Compound	Symmetry	Case	Functional	Remark	Result
Cu2GaBO4	I-4, #82	(101)-oriented surface	ML-DFT-r2SCAN	-	surface energy σ 0.7 J m-2
monolayer PtS2 on HfTe2	-	-	ML-r2SCAN+rVV10	-	unrelaxed W$_{sep}$ 0.2 J m-2
H$_{12}$C$_{13}$SN$_2$Cl$_2$O$_2$	P$\bar{1}$, No. 2	point defect Vac$_{\mathrm{S}}$	ML-DFT-HSE06	further charges may be stable	(-1/0) charge transition level above the VBM 3.3 eV
Ba$_3$MoN$_4$	C2/c, No. 15	(001)-oriented surface, from the bulk band edges	ML-DFT-r2SCAN	-	IP 2.9 eV
Nb$_3$V$_2$W$_2$	C2/m, No. 12	-	ML-DFT-r2SCAN	-	G 52 GPa
amorphous Ge$_{0.6}$Mg$_{0.3}$Sr$_{0.1}$O$_{1.22}$N$_{0.25}$	-	-	ML-DFT-r2SCAN	a learned potential made the glass	predicted band gap including tail states 3.0 eV
InPdRhSn	F$\bar{4}$3m, No. 216	-	ML-DFT-r2SCAN	-	intraband plasma frequency 6.7 eV
amorphous Se$_{74}$S$_{17}$Si$_9$	-	-	an ML model of a learned potential	-	specific mass 3.5 g cm⁻³